Estimates for ideal, clean interfaces

At the surrogate r2SCAN+rVV10 level, P-3m1 TiSe2(0001) on P4/nmm LaCuOSe(101) (remark: this method failed a lab check: work of separation) shows a work of separation (WoS) of 0.6 J m⁻². At the surrogate r2SCAN+rVV10 level, a cubic SiGe(110)/cubic calcium selenide (100) stack shows a work of separation (WoS) of 0.5 J m⁻². At the surrogate r2SCAN+rVV10 level, R-3c NaNO3(0001) on P63/mmc AgCoO2(0001) shows a work of separation (WoS) of 0.5 J m⁻². According to surrogate r2SCAN+rVV10, I4/mcm CuAl2(110) on C2/m Pt3Si(11-1) has a work of separation (WoS) of 3.8 J m⁻². According to surrogate r2SCAN+rVV10, I41/amd BaCu2O2(001) on Pm-3m SrZrO3(100) has a work of separation (WoS) of 2.4 J m⁻². At the surrogate r2SCAN+rVV10 level, P63/mmc Hf2S(10-12) on I4/mmm Na2HgO2(001) (remark: this method failed a lab check: work of separation) shows a work of separation (WoS) of 2.2 J m⁻². At the surrogate r2SCAN+rVV10 level, an orthorhombic nickel germanide (001)/cubic Mo3Ga(100) stack shows a work of separation (WoS) of 3.6 J m⁻². At the surrogate r2SCAN+rVV10 level, a wurtzite-stannite copper zinc silicon sulfide (010)/wurtzite-stannite Cu2CdSiS4(010) stack shows a work of separation (WoS) of 0.8 J m⁻². At the surrogate r2SCAN+rVV10 level, Pm-3m TbMg(110) on Fd-3m SrPd2(110) shows a work of separation (WoS) of 2.6 J m⁻². At the surrogate r2SCAN+rVV10 level, a cubic V3Ge(111)/trigonal Ag2BaS2(0001) stack (remark: this method failed a lab check: work of separation) shows a work of separation (WoS) of 2.2 J m⁻². At the surrogate r2SCAN+rVV10 level, P4132 Mo3Al2C(110) on P4132 Nb3Al2C(110) shows a work of separation (WoS) of 5.1 J m⁻². According to surrogate r2SCAN+rVV10, a trigonal SrZn2P2(0001)/cubic potassium oxide (111) stack has a work of separation (WoS) of 0.4 J m⁻². At the surrogate r2SCAN+rVV10 level, beryllium(0001) in contact with O-terminated PdCoO2(0001) (remark: this method has passed no lab check, and failed one on pairs that react) shows an interfacial cleavage energy of 3.7 J m⁻². At the surrogate r2SCAN+rVV10 level, P63/mmc CrSb(0001) on Pm-3m TiRu(110) shows a work of separation (WoS) of 2.6 J m⁻². At the surrogate r2SCAN+rVV10 level, P4/mmm TiAlN2(001) [rock salt (100)] on Cmcm LaRh(010) shows a work of separation (WoS) of 2.1 J m⁻². At the surrogate r2SCAN+rVV10 level, Im-3m Na(111) on P-4m2 AlInAs2(100) [zincblende (110)] (remark: this method failed a lab check: work of separation) shows a work of separation (WoS) of 1 J m⁻². According to surrogate r2SCAN+rVV10, I4/m Hf5Te4(100) on Pm-3m TmTl(110) has a work of separation (WoS) of 1.3 J m⁻². According to surrogate r2SCAN+rVV10, P4/nmm ZrS(001) on P-31m BaSb2O6(10-11) (remark: this method failed a lab check: work of separation) has a work of separation (WoS) of 1.5 J m⁻². According to surrogate r2SCAN+rVV10, a Fe2P-type palladium silicide (11-21)/hexagonal terbium(10-10) stack has a work of separation (WoS) of 3.3 J m⁻². At the surrogate r2SCAN+rVV10 level, a cubic LaPt2(110)/cubic thorium dioxide (110) stack (remark: this method failed a lab check: work of separation) shows a work of separation (WoS) of 1.5 J m⁻². At the surrogate r2SCAN+rVV10 level, a sulvanite-type copper vanadium selenide (100)/tetragonal zinc silicon arsenide (100) stack shows a work of separation (WoS) of 0.4 J m⁻². At the surrogate r2SCAN+rVV10 level, Pm-3m TbHg(110) on Fm-3m DyH2(110) shows a work of separation (WoS) of 1.8 J m⁻². According to surrogate r2SCAN+rVV10, a cubic scandium monosulfide (100)/body-centered cubic vanadium(100) stack has a work of separation (WoS) of 2.2 J m⁻². According to surrogate r2SCAN+rVV10, a tetragonal titanium hydride (101)/L12-ordered CuAu3(111) stack has a work of separation (WoS) of 2.1 J m⁻². At the surrogate r2SCAN+rVV10 level, Ag(111) on Al-ended Ti3AlC2(0001) (312 MAX structure) (remark: this method has passed no lab check, and failed one on pairs that react) shows an interfacial cleavage energy of 2.4 J m⁻². At the surrogate r2SCAN+rVV10 level, Pm-3m Ni3Si(110) on Pm-3m TiRu(110) shows a work of separation (WoS) of 5 J m⁻². According to surrogate r2SCAN+rVV10, an orthorhombic lanthanum gallate (100)/orthorhombic germanium selenide (001) stack has a work of separation (WoS) of 0.4 J m⁻². According to surrogate r2SCAN+rVV10, a pyrite copper disulfide (110)/tetragonal zirconium trialuminide (001) stack has a work of separation (WoS) of 2.8 J m⁻². According to surrogate r2SCAN+rVV10, an α-Ta(111)/indium monoselenide (0001) (P6_3/mmc) stack (remark: this method failed a lab check: work of separation) has a work of separation (WoS) of 2.6 J m⁻². According to surrogate r2SCAN+rVV10, a cubic neodymium monoselenide (100)/tetragonal germanium dioxide (100) stack (remark: this method failed a lab check: work of separation) has a work of separation (WoS) of 1.7 J m⁻². At the surrogate r2SCAN+rVV10 level, an orthorhombic germanium selenide (100)/rhombohedral thorium(IV) nitride (0001) stack shows a work of separation (WoS) of 0.7 J m⁻². At the surrogate r2SCAN+rVV10 level, a tetragonal Ta2Ni(110)/cubic scandium trialuminide (100) stack shows a work of separation (WoS) of 4 J m⁻².